Rough figures, taken from calculations and perturbed at random

Q: What does approximate HSE06 give for the Al_Hf-Ti_Hf complex in monoclinic HfO2 (remark: the host may rearrange around Al_Hf–Ti_Hf(+1); the host may rearrange around Al_Hf(+1))?
A: The pair binding energy at total charge +1 is 0.05 eV.

Task: estimate the approximate HSE06 result for a single In atom replacing Si and one Au atom in place of a host Si atom side by side in c-Si.
Answer: transition level for +1/0 relative to the VBM -0.24 eV

Q: What does approximate HSE06 give for the first-neighbour pair formed by substitutional Y on the Zr site and Ta occupying one Hf site in Hf0.5Zr0.5O2 in hafnia's polar orthorhombic form, with Hf and Zr in alternate (001) planes?
A: The ε(0/-1) measured down from the conduction band edge is 1.21 eV.

Q: What does approximate HSE06 give for the interstitial Mn atom in the 0 charge state in Si3N4 (P63/m) (β-phase, unpaired electrons: 3)?
A: The migration enthalpy (along [0 0 1]) is 0.31 eV.

Q: What does approximate HSE06 give for Cl on O's site next to F on O's site in monoclinic ZrO2?
A: The binding energy (positive if they attract) (Cl_O(+1) + F_O(+1) → Cl_O–F_O(+2)) is 0.3 eV.

Q: What does approximate HSE06 give for the nearest-neighbour configuration of the F interstitial and interstitial O in 4H-SiC?
A: The binding energy when E_F lies at the valence band's top is 1.42 eV.

Q: What does approximate HSE06 give for substitutional Zr on the Si sublattice beside C at an O site in α-quartz SiO2 (remark: C_O–Zr_Si(+2) may not be converged)?
A: The binding energy of the complex formed via C_O(+2) + Zr_Si(0) → C_O–Zr_Si(+2) is 1.25 eV.

Q: What does approximate HSE06 give for Y on Ge's site in quartz-type GeO2 (remark: Y_Ge can rearrange into a lower defect)?
A: The charge transition level (0/-1) below the conduction band minimum is 3.63 eV.

Task: estimate the approximate HSE06 result for one H atom in an interstitial position in the first coordination shell of Zr on the Al sublattice in corundum (Al2O3).
Answer: binding energy (positive if they attract) (Zr_Al(0) + H_i(-1) → Zr_Al–H_i(-1)) 1.26 eV

Task: estimate the approximate HSE06 result for Be on In's site next to Sn on In's site in zinc-blende InP (F-43m).
Answer: binding energy for E_F pinned at mid-gap 0.29 eV

Q: What does approximate HSE06 give for a Li_Zn substitution paired with a Se vacancy in zinc-blende ZnSe?
A: The binding energy for E_F pinned at the valence band's top is 1.01 eV.

Q: What does approximate HSE06 give for C on N's site next to S on N's site in wurtzite AlN?
A: The binding energy of the pair in charge state +2 is -0.66 eV.

Q: What does approximate HSE06 give for the B_Si-V_Si pair in SiGe, ordered as zinc blende (the real alloy is random) (remark: B_Si–v_Si can rearrange into a lower defect; B_Si(-1) can rearrange into a lower defect)?
A: The binding energy of the complex formed via B_Si(-1) + v_Si(-1) → B_Si–v_Si(-2) is -0.39 eV.

Task: estimate the approximate HSE06 result for the N vacancy in the first coordination shell of a single Mg atom replacing B in BN (F-43m) (remark: v_N can rearrange into a lower defect).
Answer: energy released by the reaction Mg_B(-1) + v_N(-1) → Mg_B–v_N(-2) 2.76 eV

Q: What does approximate HSE06 give for a complex of substitutional gallium on the arsenic sublattice and sulfur substituting for arsenic in cubic GaAs?
A: The binding energy associated with Ga_As(-1) + S_As(+1) → Ga_As–S_As(0) is 0.37 eV.

Task: estimate the approximate HSE06 result for an extra H atom between lattice sites in the first coordination shell of Sn substituting for In in InGaZnO4 (P2/m) (an ordered alloy).
Answer: binding energy of the complex formed via Sn_In(+1) + H_i(+1) → Sn_In–H_i(+2) -0.28 eV

Task: estimate the approximate HSE06 result for the C_O-Ti_In complex in bixbyite In2O3 (remark: the host may rearrange around C_O–Ti_In(+5); C_O–Ti_In(+5) may not be converged).
Answer: transition level for +5/+2 relative to the VBM 2.07 eV

Q: What does approximate r2SCAN give for the P_Si-V_Si pair in CoSi2 (Fm-3m) (fluorite-type)?
A: The hopping barrier for long-range diffusion (in all three dimensions) is 2.54 eV.

Task: estimate the approximate HSE06 result for Al on Si's site next to a vacancy of O in hafnon, HfSiO4.
Answer: ε(-1/-2) referenced to the valence band edge 6.69 eV

Task: estimate the approximate HSE06 result for Ge on Ga's site next to Si on Ga's site in β-Ga2O3 (remark: at or just beyond a band edge in HSE06).
Answer: E(+2/0) − E_VBM 4.35 eV

Task: estimate the approximate HSE06 result for Cr atom at an interstitial site [+1] in SnO (P4/nmm) (tetragonal, unpaired electrons: 3) (remark: If the spin changes on the way, to 5 unpaired electrons, the barrier in r2SCAN could be as low as 1.24 eV; If the spin changes on the way, to 5 unpaired electrons, the barrier in HSE06 could be as low as 1.06 eV).
Answer: hopping barrier for long-range diffusion (within the (0 0 1) plane) 1.58 eV